In₂Ti₃O₉ [P-1] by ML-DFT-r2SCAN -> electronic polarizability 23 Å³ per formula unit
Zr3VFe6Ni8Sn [Cmmm] by ML-DFT-r2SCAN -> saturation magnetisation μ_0M_s 0.57 T
Tb₃Mg₂Re₃Ni₄O₁₈ [Imm2] by ML-DFT-r2SCAN -> absorptive part of the interband relative permittivity at 2 eV 1.2
Ga₈C [P2₁/m] by ML-DFT-r2SCAN -> density 5.6 g/cc
amorphous Zr70Si18B12 oxynitride with 16% N by ML-r²SCAN+rVV10 (remark: a learned potential made the glass) -> cation coordination number (mean) 5.6
MgBO2F [P21/c] by ML-DFT-r2SCAN -> splitting between the lowest and second-lowest conduction bands 1.3 eV
NaAuBr3Cl [C2/c] by ML-r²SCAN+rVV10 -> V/N 28 Å3/atom
MnFe₄Al₅ [P4/mmm] by ML-DFT-r2SCAN -> absorptive part of the interband relative permittivity at 2 eV 20
VOCl3 [Pca21] by ML-r²SCAN+rVV10 -> effective hole mass along the crystallographic c axis 8 m0
amorphous Hf₀.₅₆Al₀.₃Si₀.₁₄O₀.₇₀₅N₀.₇₆₃ by ML-r²SCAN with HSE06's shift (remark: a learned potential made the glass; this method failed a lab check) -> refractive index (633 nm) 2.25
(PH₄)₂V₃O₈ [P4bm] by ML-r²SCAN+U+rVV10 -> basal-plane hole effective mass 10 m0
AgSc5S8 [F-43m] by ML-DFT-r2SCAN -> θ_D 317 K
KNaBaP₂O₇ [P2₁/c] by ML-DFT-r2SCAN -> predicted direct band gap 5.7 eV
MgPd₃In₂ [Cmmm] by ML-DFT-r2SCAN -> electronic DOS at the Fermi energy 0.33 per eV per atom
YMgSi3Ni [Amm2] by ML-DFT-r2SCAN -> absorptive part of the interband relative permittivity at 3 eV 17
HfCrAl [Amm2] by ML-DFT-r2SCAN -> density 8.5 g/cc
Cu3Ga3SnSe8 [P-4] by ML-DFT-r2SCAN -> largest thickness-shear coupling k² 0 %
GaTeBr [P3m1] by ML-HSE06+D3 -> predicted E_gap with SO coupling 2.3 eV
TlCu₂I₃ [Cmcm] by ML-r²SCAN+rVV10 and r²SCAN -> ω_LO,max 174 cm-1
NaScAg₂Cl₆ [R3] by ML-r²SCAN+rVV10 shifted to the HSE06 gap -> index of refraction at 589 nm for light polarized perpendicular to the c-axis 1.9
Ni₂VSe₃ [P2₁/m] by ML-r²SCAN+rVV10 -> average sound velocity 2.1 km/s
Na₃CuTa₄O₁₂ [P4₂/nmc] by ML-DFT-HSE06 -> predicted E_gap with SO coupling 1.8 eV
Bi6Au2HSe3 [C2/m] by ML-DFT-r2SCAN -> cohesion energy calculated with SO coupling 2.4 eV atom⁻¹
VTa₂O₇Se [Cmmm] by ML-DFT-r2SCAN -> relative change in magnetic moment per unit volumetric strain, (dM/M)/(dV/V) 0.3